Surrogate-model predictions

## baddeleyite-type HfO2, 1NN complex of an extra K atom between lattice sites with a single Ca atom replacing Hf
estimated HSE06 results
remark: shallow levels aren't counted
thermodynamic charge transition level (+1/-1) from the valence band: 1.01 eV

## theta-Al2O3, Hf-on-Al substitution immediately neighbouring one Lu atom in place of a host Al atom
estimated HSE06 results
remark: shallow levels aren't counted
transition level above valence band (+1/0): 5.4 eV

## InGaZnO4 in P2/m, Hf_Zn substitutional defect in the first coordination shell of a vacancy left by a missing Zn atom, an ordered alloy
ML-HSE06 results
remark: shallow levels aren't counted
+1/0 ionization level above the VBM: 0.62 eV

## Hf0.5Zr0.5O2 in hafnia's polar orthorhombic form, with Hf and Zr in alternate (001) planes, one Re atom in place of a host Zr atom immediately neighbouring one Fe atom in place of a host Hf atom
estimated HSE06 results
remark: shallow levels aren't counted
E(+3/+2) − E_VBM: 0.66 eV

## hafnon, HfSiO4, V_Hf-Mn_i complex
ML-predicted HSE06 results
remark: shallow levels aren't counted
energy of the +1/0 transition above the valence band top: 1.99 eV

## rhombohedral LaAlO3 in R-3c, substitutional Nb on the La site immediately neighbouring the Re_La substitutional defect
ML-predicted HSE06 results
remark: shallow levels aren't counted
+2/+1 charge-state transition energy above the VBM: 3.43 eV

## wurtzite AlN, Si on the Al sublattice and Re occupying one Al site on neighbouring sites
surrogate HSE06 results
remark: shallow levels aren't counted
transition level above valence band (+1/0): 3.98 eV

## alpha-quartz GeO2 in P3121, one Li atom in an interstitial position immediately neighbouring W substituting for Ge
ML-estimated HSE06 results
remark: shallow levels aren't counted
transition level above valence band (+3/+2): 2.22 eV